Estimates from a network trained on simulations for materials that may not exist (not simulated directly)

Calculations on Au$_2$In$_2$Zn (P4/mbm) with ML-r²SCAN yield a plasma frequency ω$_p$ of 6.9 eV. With ML-r²SCAN, we obtain for FeNi3Pd6PtAu3 (Cmmm) a plasma frequency ω$_p$ of 5.1 eV. Calculations on Au$_3$La$_8$Mg$_2$Ni$_3$Ru$_2$ (I4/m) with ML-r²SCAN yield a plasma frequency ω$_p$ of 2.3 eV. With ML-r²SCAN, we obtain for CoCr3Te8 (C2/m) a plasma frequency ω$_p$ of 3.3 eV. Calculations on Cu$_3$Se$_2$Ti$_2$ (P$\bar{1}$) with ML-r2SCAN+rVV10 yield a plasma frequency ω$_p$ of 2.0 eV. With ML-r²SCAN, we obtain for La$_3$Mg$_{10}$P$_{20}$Pd$_3$Rh$_2$Y$_2$ (P2/m) a plasma frequency ω$_p$ of 2.0 eV. Calculations on AlCu$_2$Ir$_5$V$_3$ (P422) with ML-r²SCAN yield a plasma frequency ω$_p$ of 3.2 eV. Calculations on PSnY$_2$ (R$\bar{3}$m) with ML-r2SCAN+rVV10 yield a plasma frequency ω$_p$ of 3.7 eV. Calculations on FeGe$_4$LaNi$_8$ (P2$_1$/c) with ML-r²SCAN yield a plasma frequency ω$_p$ of 2.1 eV. Calculations on MnNi9Ag2 (Fmm2) with ML-r²SCAN yield a plasma frequency ω$_p$ of 5.4 eV. With ML-r²SCAN, we obtain for Ge$_4$Mg$_2$Sr (C2/c) a plasma frequency ω$_p$ of 2.2 eV. Calculations on Ca$_4$Co$_7$Mg$_5$Sr$_2$ (P$\bar{3}$m1) with an ML model of the bands' velocities (r2SCAN, with PBEsol's spin-orbit correction) yield an unscreened plasma frequency ω$_p$ from the r²SCAN functional of 2.3 eV. With ML-r²SCAN, we obtain for B$_5$CCu$_3$Ge$_3$La$_6$N$_7$ (P$\bar{1}$) a plasma frequency ω$_p$ of 2.6 eV. Calculations on Ag$_2$AlY$_2$ (Immm) with ML-r²SCAN yield a plasma frequency ω$_p$ of 3.9 eV. With ML-r²SCAN, we obtain for Sc3Zn4Si2 (C2/m) a plasma frequency ω$_p$ of 3.6 eV. Calculations on AlMgRe$_2$ (Fm$\bar{3}$m) with ML-r²SCAN yield a plasma frequency ω$_p$ of 6.5 eV. Calculations on Ir$_6$Rh$_3$Tl (P3m1) with ML-r2SCAN, from the Fermi surface yield a ⟨ω$_p$⟩ of 5.5 eV. With ML-r²SCAN, we obtain for LuPd9Rh2Au (P-6) a plasma frequency ω$_p$ of 3.6 eV. Calculations on BiNi$_5$Te$_{12}$ (I4mm) with ML-r2SCAN+rVV10 yield a plasma frequency ω$_p$ of 3.0 eV. With ML-r²SCAN, we obtain for As$_8$Ba$_4$Ir$_3$Pt$_9$ (R3m) a plasma frequency ω$_p$ of 2.6 eV. With ML-r²SCAN, we obtain for AlB$_2$Cr$_2$ (Cmmm) a plasma frequency ω$_p$ of 2.9 eV. Calculations on Ni$_5$Rh$_3$S$_{16}$Sc (C2) with ML-r2SCAN+rVV10, from the Fermi surface yield a ⟨ω$_p$⟩ of 0.7 eV. With ML-r2SCAN, from the Fermi surface, we obtain for Hf2CoAl3 (R-3m) a ⟨ω$_p$⟩ of 3.1 eV. Calculations on Al$_3$Ho$_6$Th$_9$Zn$_2$ (Cmc2$_1$) with ML-r²SCAN yield a plasma frequency ω$_p$ of 2.0 eV.